crystal & symmetry & case & functional & remark & transition level above valence band (0/-1) [eV] \\
\hline
In$_{2}$O$_{3}$ (indium oxide) & Ia-3 & Fe atom occupying an In lattice site & ML-DFT (r2SCAN) & further charges may be stable & 2.94 \\
KMgF3 & Pm-3m & interstitial F & ML-DD-RSH-CAM & further charges may be stable & 5.46 \\
In7AlAs8 & F-43m & Mg on In's site & ML-r2SCAN+rVV10 with HSE06 band edges & further charges may be stable & 0.04 \\
Sr$_{3}$Al$_{2}$As$_{4}$ & C2/c & Si atom occupying an Al lattice site & ML-r2SCAN+rVV10 with HSE06 band edges & further charges may be stable & 1.50 \\
W(N$_{3}$)$_{6}$ (tungsten hexaazide) & P-3 & N-on-W antisite & ML-hybrid DFT (HSE06) & further charges may be stable & 1.34 \\
CuLa3Se7Sn & P6_3 & Mg-for-La substitution (MgLa) & ML-r2SCAN+rVV10 with HSE06 band edges & further charges may be stable & 0.40 \\
RbAlSiO$_{4}$ & Pna2$_{1}$ & Mg atom occupying an Al lattice site & ML-hybrid DFT (HSE06) & further charges may be stable & 1.13 \\
AlN (aluminum nitride) & P6$_{3}$mc & Cr atom occupying an Al lattice site & ML-hybrid DFT (HSE06) & further charges may be stable & 3.69 \\